Learned estimates of DFT results:

We ran ML-r²SCAN+D3 on glassy Se-Ge-As (29 at.% Ge and 23 at.% As, balance Se) (remark: a learned potential made the glass) and found that its form. energy is -0.1 eV atom⁻¹.
When Y₃Ir₂PtGe₃ (No. 189) is calculated with ML-r²SCAN, the estimated energy gap is 0.0 eV.
When Ir(001)/SiC(110) (zinc blende type) is calculated with ML-r²SCAN+rVV10 (remark: this method failed a lab check), the W_sep is 4.6 J/m^2.
We ran ML-r²SCAN+rVV10 on the BiCl₃ bilayer (remark: this method failed a lab check) and found that its work of separation W_sep is 0.19 J/m^2.
When NiPt₂Sn₄ (No. 166) is calculated with ML-r²SCAN, the formation enthalpy is -0.4 eV atom⁻¹.
We ran ML-r²SCAN on a neutral Na vacancy in Li4Na5CuCd4In8Ga2S24 (P-4) (Na-rich) and found that its E_f is 2.8 eV.
When amorphous Ta43La31Sb26 oxynitride with 40% N is calculated with ML-r²SCAN (remark: a learned potential made the glass), the form. energy is -2.1 eV atom⁻¹.
We ran ML-r²SCAN on the MgSiB₄ (131) surface (No. 65) and found that its surface energy σ is 1.7 J/m^2.
When the BeAl₂C₂ (112̄0) surface (No. 194) is calculated with ML-r²SCAN, the E_vac − E_VBM is 4.6 eV.
We ran ML-r²SCAN with HSE06 band edges on a S vacancy defect in SrCa₂CdS₄ (No. 65) (at the allowed chemical potentials that minimize its formation energy) (remark: further charges may be stable) and found that its ΔHf (EF = E_VBM + Eg/2) is 1.5 eV.
When RbCaBrCl₂ (No. 99) is calculated with ML-r²SCAN+rVV10, the formation enthalpy is -2.5 eV atom⁻¹.
We ran ML-r²SCAN+rVV10 with HSE06 band edges on monolayer Bi2Te3 on In(001) (remark: this method failed a lab check) and found that its barrier height ΦBn is -0.7 eV.
We ran ML-r²SCAN on GaIr₆B₄ (No. 1) and found that its estimated energy gap is 0.0 eV.
We ran ML-r²SCAN with HSE06 band edges on a N vacancy defect in ThNbN₃ (No. 63) (remark: further charges may be stable) and found that its charge-state transition level (+1/0) referenced to the VBM is 1.7 eV.
When BaRhTeO₆ (No. 32) is calculated with ML-r²SCAN and HSE06, the static relative permittivity is 11.
When AgHg₂InTe₄ (No. 82) is calculated with ML-r²SCAN+rVV10, the bulk modulus is 43 GPa.
When pyrochlore Gd₂Mn₂O₇ is calculated with ML-HSE, the electronic contribution to the dielectric constant is 6.2.
When NaTi3Ru3AlSc (Imm2) is calculated with ML-GGA-PBEsol, the shear modulus of elasticity is 41 GPa.
When Cs₃Mo₂Cl₉ (No. 156) is calculated with ML-r²SCAN+U+rVV10 and HSE06, the electronic contribution to the dielectric constant is 3.1.
When the Ca₈SiGeP₈ (101) surface (No. 6) (from the bulk band edges) is calculated with ML-HSE, the E_vac − E_VBM is 3.7 eV.
We ran ML-r²SCAN on Ni₁₄Os₃Mg₁₅ (No. 6) and found that its bulk modulus is 111 GPa.
When Sr₄AuSi (No. 123) is calculated with ML-r²SCAN+rVV10, the formation enthalpy is -0.4 eV atom⁻¹.
When glassy Ge-Se-Sb (44 at.% Se and 11 at.% Sb, balance Ge) is calculated with ML-r²SCAN+D3 (remark: a learned potential made the glass), the form. energy is -0.1 eV atom⁻¹.
When glassy yttrium hafnium aluminum oxide (Y₀.₄₁Hf₀.₃₆Al₀.₂₃O₁.₆₈) is calculated with ML-r²SCAN (remark: a learned potential made the glass), the ε(0) is 17.
When BaMg6Hg4 (P-6m2) is calculated with ML-r²SCAN, the formation enthalpy is -0.3 eV atom⁻¹.
We ran ML-r²SCAN+rVV10 on RbPo2NpBr8 (P2/m) and found that its hole effective mass mp* is 12 m₀.
When MoSe₂ monolayer contacted by NbC(100) is calculated with ML-r²SCAN+rVV10 with HSE06 band edges (remark: this method failed a lab check), the barrier height ΦBn is 0.3 eV.
We ran ML-r²SCAN on a Sb₃Al gate on amorphous HfO₂, with 7 interfacial O atoms per nm² (remark: a learned potential made the glass) and found that its unrelaxed work of separation is 3.2 J/m^2.
When Amm2 BaTiO3(010) on Pnma YFeO3(001) is calculated with ML-r²SCAN+rVV10 (remark: this method failed a lab check), the W_sep is 2.8 J/m^2.
When a RuY gate on amorphous Al₂O₃, with 2 interfacial O atoms per nm² is calculated with ML-r²SCAN (remark: a learned potential made the glass; this method failed a lab check), the effective work function (EWF) is 3.3 eV.
We ran ML-r²SCAN on SrCaPdAg (No. 38) and found that its bare plasma frequency ωpl is 4.1 eV.
We ran ML-r²SCAN with HSE06's shift on glassy Sn-S-Se (38 at.% S and 24 at.% Se, balance Sn) (remark: a learned potential made the glass; this method failed a lab check) and found that its estimated Tauc optical gap is 1.2 eV.